Calculated results with some random noise added

Task: estimate the approximate HSE result for the complex formed by an O-site vacancy and an O-site vacancy in monoclinic hafnia in P21/c.
Answer: charge-state transition level (2-/3-) referenced to the VBM 6.07 eV